Estimated by a model fitted to DFT

{"compound": "diamond cubic Si", "space_group": "Fd-3m", "system": "Cd on Si's site next to interstitial Cl", "method": "ML-predicted DFT-HSE06", "remark": "shallow levels aren't counted", "(0/-) CTL above the VBM [eV]": 0.6}
{"compound": "cubic diamond (C)", "system": "Bi-As pair (BiC–AsC)", "method": "ML-predicted DFT-HSE06", "remark": "shallow levels aren't counted", "(0/-) CTL above the VBM [eV]": 4.78}
{"compound": "theta-Al2O3", "system": "S-F pair (SO–FO)", "method": "surrogate DFT-HSE06", "remark": "shallow levels aren't counted", "(+/-) CTL above the VBM [eV]": 5.83}
{"compound": "zinc-blende SiGe", "space_group": "F-43m, #216", "system": "Cu-Cu pair (Cu_i–Cu_Si), modeled as an ordered alloy", "method": "ML-DFT-HSE06", "remark": "shallow levels aren't counted", "(-/2-) CTL above the VBM [eV]": 0.93}
{"compound": "HfSiO4", "space_group": "I41/amd, #141", "system": "N-La pair (N_i–La_Hf)", "method": "ML-DFT-HSE06", "remark": "shallow levels aren't counted", "(2-/3-) CTL above the VBM [eV]": 5.37}
{"compound": "cubic Y2O3", "system": "N-Ge pair (N_i–Ge_Y)", "method": "estimated DFT-HSE06", "remark": "shallow levels aren't counted", "(+/0) CTL above the VBM [eV]": 2.35}
{"compound": "β-Si3N4", "system": "Ti-Fe pair (TiSi–FeSi)", "method": "estimated DFT-HSE06", "remark": "shallow levels aren't counted", "(0/-) CTL above the VBM [eV]": 1.2}
{"compound": "diamond-cubic Ge", "system": "Cl-Be pair (ClGe–BeGe)", "method": "ML-predicted DFT-HSE06", "remark": "shallow levels aren't counted", "(0/-) CTL above the VBM [eV]": 0.66}
{"compound": "zinc-blende BN", "system": "W-Cd pair (WB–CdB)", "method": "ML-estimated DFT-HSE06", "remark": "shallow levels aren't counted", "(+/0) CTL above the VBM [eV]": 3.17}
{"compound": "monoclinic HfO2", "system": "La-Ba pair (LaHf–BaHf)", "method": "ML-predicted DFT-HSE06", "remark": "shallow levels aren't counted", "(-/3-) CTL above the VBM [eV]": 1.86}
{"compound": "hexagonal La2O3", "space_group": "P-3m1", "system": "W on La's site next to interstitial Cr", "method": "surrogate DFT-HSE06", "remark": "shallow levels aren't counted", "(5+/3+) CTL above the VBM [eV]": 2.35}
{"compound": "hexagonal GaN", "system": "Y-As pair (YGa–AsN)", "method": "surrogate DFT-HSE06", "remark": "shallow levels aren't counted", "(4+/2+) CTL above the VBM [eV]": 0.02}
{"compound": "monoclinic ZrO2", "system": "N-Cl pair (N_i–Cl_O)", "method": "ML-estimated DFT-HSE06", "remark": "shallow levels aren't counted", "(3+/2+) CTL above the VBM [eV]": 1.76}
{"compound": "2H-MoS2", "system": "vacancy-Y pair (VS–YMo)", "method": "ML-predicted DFT-HSE06", "remark": "shallow levels aren't counted", "(-/2-) CTL above the VBM [eV]": 0.52}
{"compound": "beta-Ga2O3", "system": "Re-La pair (ReGa–LaGa)", "method": "surrogate DFT-HSE06", "remark": "shallow levels aren't counted", "(2+/+) CTL above the VBM [eV]": 2.5}
{"compound": "alpha-quartz GeO2", "system": "Ti-Al pair (TiGe–AlGe)", "method": "surrogate DFT-HSE06", "remark": "shallow levels aren't counted", "(0/-) CTL above the VBM [eV]": 1.7}